ML estimates

We ran ML-DFT-r2SCAN on the interface between NiOs and amorphous ZrO2 (remark: a learned potential made the glass) and found that its work per unit area to separate the interface without relaxation is 2.1 J/m².
When the (210) surface plane of Ag2BaS2 in Pnma, orthorhombic is calculated with an ML model of the study of adsorption in HSE06+D4 (starting from r²SCAN+rVV10's structures), the adsorption energy of sulfur from HSE06 with the D4 dispersion correction is 0.3 eV.
We ran ML-r²SCAN+rVV10, quasi-harmonic to first order on HfPr2S5 in Pnma, orthorhombic and found that its αV/3 at 300 K (r2SCAN) is 11 ×10⁻⁶ K⁻¹.
When In0.125Al0.5625Ga0.3125As/In0.0625Al0.5625Ga0.375As0.4375Sb0.5625 on InP(001) is calculated with ML-HSE06 + SOC (remark: this method failed a lab check), the ΔEc (In0.0625Al0.5625Ga0.375As0.4375Sb0.5625 relative to In0.125Al0.5625Ga0.3125As) is 0.4 eV.
We ran an ML model of a dielectric-dependent hybrid + SOC on the junction between Sr0.5Pb0.5HfO3 and Sr0.5Pb0.5SnO3, (001) orientation, at the in-plane lattice constant of KTaO3 (remark: this method failed a lab check) and found that its ΔEv (Sr0.5Pb0.5HfO3 relative to Sr0.5Pb0.5SnO3) is 0.3 eV.
We ran ML-DFT-r2SCAN on the (-111) surface plane of CsH3As4O12 in P1, triclinic and found that its specific surface energy is 0.3 J/m².
When the (021) surface plane of Nb3TiC4 in Cmmm, orthorhombic is calculated with ML-DFT-r2SCAN, the specific surface energy is 1.7 J/m².
When Pd9CoV2 in Pmm2, orthorhombic is calculated with ML-DFT-r2SCAN, the plasma energy ħω_p is 2.9 eV.